{"formula": "Fm-3m Ag(111) on F-43m AlP(111)A, fit 2", "xc": "ML-r²SCAN+rVV10", "remark": "this method failed a lab check", "separation work [J m⁻²]": 1.37}